Estimates for ideal, clean interfaces

At the ML-predicted r2SCAN+rVV10 level, Sr2Nb5O9 (001) on top of AgIn5Se8 (001) (remark: this method failed a lab check: work of separation) shows a work of separation of 1.06 J/m². According to ML-predicted r2SCAN+rVV10, Ti9Se2 (010) on top of KI (100) (remark: this method failed a lab check: work of separation) has a work of separation of 0.53 J/m².